Machine-learning estimates, not calculations

α-quartz SiO2, single Li interstitial adjacent to an interstitial Cu atom
functional: surrogate HSE06
energy gain upon Cu_i(+2) + Li_i(+1) → Cu_i–Li_i(+3): -1.48 eV

ZnO in P63mc, Sn substituting Zn and migrating via a Zn vacancy, q = -2, wurtzite
functional: estimated HSE06
long-range migration barrier: 1.37 eV

2H-MoS2 in P63/mmc, Cl atom occupying a S site paired with In on the Mo site
functional: ML-HSE06
binding energy with the Fermi level at the conduction band's bottom: 0.81 eV

θ-Al2O3, S on the O sublattice and Y substituting for Al side by side
functional: surrogate HSE06
energy released by the reaction S_O(+2) + Y_Al(+1) → S_O–Y_Al(+3): 0.87 eV